Machine-learning estimates, not calculations

{"compound": "α-Al2O3", "space_group": "R-3c", "system": "Y on Al's site next to interstitial Cl", "method": "estimated HSE06", "E_bind (positive = bound) for Y_Al^0 + Cl_i^2+ ⇌ (Y_Al-Cl_i)^2+ [eV]": 0.55}
{"compound": "rutile titania", "space_group": "P4_2/mnm, tetragonal", "system": "Sb-N pair (Sb_Ti–N_O)", "method": "surrogate HSE06", "E_bind (positive = bound) for N_O^5+ + Sb_Ti^1+ ⇌ (N_O-Sb_Ti)^6+ [eV]": -0.09}
{"compound": "argutite (germania)", "system": "Na-Ca pair (Na_i–Ca_Ge)", "method": "ML-estimated HSE06", "E_bind (positive = bound) for Ca_Ge^1- + Na_i^1+ ⇌ (Ca_Ge-Na_i)^0 [eV]": 0.77}
{"compound": "diamond cubic silicon", "space_group": "Fd-3m, cubic", "system": "vanadium at an interstitial site complexed with a Ga substitutional", "method": "surrogate HSE06", "E_bind (positive = bound) for Ga_Si^1- + vanadium_i^2+ ⇌ (Ga_Si-vanadium_i)^1+ [eV]": 1.1}